| Formula | Symmetry | Case | Functional | Remark | Result |
|---|---|---|---|---|---|
| monolayer α-In2Se3 (octahedral In down) on Ga(010) | - | - | ML-r2SCAN+rVV10 | - | work per unit area to rigidly separate the interface 1.82 J m⁻² |
| Cs3Ac2LaAs4O16 | P65 | - | ML-r2SCAN+U | - | formation enthalpy -2.46 eV per atom |
| AlRe₃O₁₂ | R3, #146 | V_O defect | ML-hybrid DFT (HSE06) | further charges may be stable | (0/−) CTL above the VBM 5.07 eV |
| LaAlOxNy glass (La:Al = 87:13, O:N = 38:62) | - | - | ML-r2SCAN+rVV10 | a learned potential made the glass | formation energy per atom -2.22 eV per atom |
| NbW₂Mo₃ | Imma, #74 | - | ML-DFT (r2SCAN) | - | formation enthalpy -0.06 eV per atom |
| Cu alloyed with Tc (T = 850 K) | - | - | ML-DFT (r2SCAN) | - | Gibbs free energy of grain boundary segregation -0.29 eV |
| SmP₂C₂ | P6₃/mmc, #194 | - | ML-DFT (r2SCAN) | - | G 60 GPa |
| Sr₂Li₁₀Ca₃Ni₅S₁₅ | P6₃/mmc, #194 | - | ML-DFT (r2SCAN) | - | B_0 57 GPa |